Properties predicted by machine learning.

Within ML-r2SCAN meta-GGA, LiCdInP2 (P-4m2, No. 115) is found to have an electronic dielectric constant of 10.